Be$_{27}$PoS$_{26}$ [R3m], sulfur on the beryllium site | ML-r2SCAN+rVV10 with HSE06 band edges (remark: further charges may be stable) | (0/1-) thermodynamic transition level above the valence band edge: 1.5 eV
P$_4$ON$_6$ [Pnnm], chlorine dopant on an oxygen site | ML-r2SCAN with HSE06 band edges (remark: further charges may be stable) | (0/1-) thermodynamic transition level above the valence band edge: 2.9 eV
Sn$_3$Os$_2$ [Pbcn], gallium dopant on a tin site | ML-r2SCAN with HSE06 band edges (remark: further charges may be stable) | (0/1-) thermodynamic transition level above the valence band edge: 0.0 eV
Sr2SiO4 [P42nm], Li on Sr's site | ML-r2SCAN with HSE06 band edges (remark: further charges may be stable) | (0/1-) thermodynamic transition level above the valence band edge: 1.2 eV
AlTe (aluminium monotelluride) [Pbam], tellurium vacancy | ML-DD-RSH-CAM (remark: further charges may be stable) | (0/1-) thermodynamic transition level above the valence band edge: 1.3 eV
SiSnB$_4$O$_{10}$ [C2/c], oxygen vacancy | ML-hybrid DFT (HSE06) (remark: further charges may be stable) | (0/1-) thermodynamic transition level above the valence band edge: 5.2 eV
Ni$_2$CsS$_3$ [P-3m1], nickel vacancy | ML-DD-RSH-CAM (remark: further charges may be stable) | (0/1-) thermodynamic transition level above the valence band edge: 1.3 eV
GaZnCuSe$_3$ [Cm], fluorine dopant on a selenium site | ML-hybrid DFT (HSE06) (remark: further charges may be stable) | (0/1-) thermodynamic transition level above the valence band edge: 1.0 eV